At the ML-r2SCAN meta-GGA level, amorphous La36Mg34Si30 oxide (remark: a learned potential made the glass) shows a formation energy E_f of -3.26 eV atom⁻¹.

According to ML-r2SCAN+D3, a-SiTeSe (atomic ratio Si:Te:Se = 22:37:41) (remark: a learned potential made the glass) has a formation energy E_f of -0.15 eV atom⁻¹.

According to ML-r2SCAN meta-GGA, amorphous As85Ti15 oxide (remark: a learned potential made the glass) has a formation energy E_f of -1.97 eV atom⁻¹.

At the ML-r2SCAN meta-GGA level, a-Si–Ti–Ta–O (21.5 at.% Si, 6.9 at.% Ti, 4.2 at.% Ta and 67.4 at.% O) (remark: a learned potential made the glass) shows a formation energy E_f of -2.94 eV atom⁻¹.

According to ML-r2SCAN+D3, a-GeSbSe (atomic ratio Ge:Sb:Se = 20:32:48) (remark: a learned potential made the glass) has a formation energy E_f of -0.11 eV atom⁻¹.

According to ML-r2SCAN meta-GGA, a-Sr–Al–Si–Ca–O (26 at.% Sr, 7.5 at.% Al, 7.9 at.% Si, 2.6 at.% Ca and 55.8 at.% O) (remark: a learned potential made the glass) has a formation energy E_f of -3.15 eV atom⁻¹.

At the ML-r2SCAN meta-GGA level, amorphous As96Al4 oxide (remark: a learned potential made the glass) shows a formation energy E_f of -1.82 eV atom⁻¹.

According to ML-r2SCAN meta-GGA, amorphous Si70La30 oxide (remark: a learned potential made the glass) has a formation energy E_f of -3.17 eV atom⁻¹.